TaHS2 (P-62c) was studied in ML-r²SCAN+rVV10, where its band-gap shift per unit pressure equals -59 meV/GPa.
Within ML-r²SCAN+rVV10, ZnBi2S4 (C2/m) is found to have a band-gap shift per unit pressure of -66 meV/GPa.
Al3LaCaO7 (Cmm2) was studied in ML-r2SCAN, where its band-gap shift per unit pressure equals 26 meV/GPa.
Within ML-r2SCAN, Bi3TbTi4O14 (R-3m) (remark: 4f levels left out) is found to have a band-gap shift per unit pressure of 2 meV/GPa.
Within ML-r²SCAN+rVV10, Co2CdGeTe3S (Cm) is found to have a band-gap shift per unit pressure of -14 meV/GPa.
LiCsDy2Mo4O16 (C2/c) was studied in ML-r2SCAN (remark: 4f levels left out), where its band-gap shift per unit pressure equals -28 meV/GPa.
Mg2K2Ge2O7 (P-3) was studied in ML-r2SCAN, where its band-gap shift per unit pressure equals 55 meV/GPa.
Within ML-r²SCAN+rVV10, ZnCs2Te2 (Ibam) is found to have a band-gap shift per unit pressure of -37 meV/GPa.